# Neural-network predictions for known or invented materials (not first-principles results)

Formula  Symmetry  Case  Functional  Remark  Result
LiBaVF$_6$(001) surface  C2  from the bulk band edges  ML-HSE06  -  VBM depth below vacuum 5.7 eV
La$_3$ZnAsPt  P4/mmm  -  ML-r2SCAN  -  bulk modulus 66 GPa
Pr2Sn3  P-1  -  ML-r2SCAN  4f levels left out  predicted band gap 0.0 eV
V$_4$GaC$_2$(10$\bar{1}$0) surface  P6$_3$/mmc  -  ML-RPBE  -  E$_{ad}$ of H using RPBE -0.4 eV
GaAlAs$_2$  I$\bar{4}$  neutral vacant Al site, Al-rich  ML-r²SCAN+rVV10  -  defect formation enthalpy ΔH$_f$ 4.4 eV
W$_2$Mo$_5$Ge$_2$  I4/mmm  -  ML-PBEsol  -  E$_{form}$ -0.1 eV atom⁻¹
bilayer Ru2PHf2  -  -  ML-r²SCAN+rVV10  this method failed a lab check  separation work 0.42 J m⁻²
C20H12AuHf2O4  C2/c  neutral O vacancy, O-rich  ML-r²SCAN+rVV10  -  defect formation enthalpy ΔH$_f$ 4.9 eV
interface of In$_x$Ga$_{1-x}$As (x = 0.875) with In$_x$Al$_{1-x}$As (x = 0.5625), strained to InAs$_{0.8125}$P$_{0.1875}$ (001)  -  -  ML-HSE06 + SOC  this method failed a lab check  valence band offset ΔE$_v$ (positive if lower in In$_{0.5625}$Al$_{0.4375}$As) 0.1 eV
Ba$_2$Ga$_{12}$Pd$_5$WAu$_4$  C2/m  -  ML-r2SCAN  -  E$_{form}$ -0.5 eV atom⁻¹
a-Ge$_{0.32}$Sb$_{0.32}$Te$_{0.36}$  -  -  ML-r²SCAN+rVV10  a learned potential made the glass  modulus of elasticity 31 GPa
TaV2Co5  I4/mmm  Ta migration by the vacancy mechanism, path: the easiest  ML-r²SCAN on a learned potential's paths  -  barrier height for migration 1.8 eV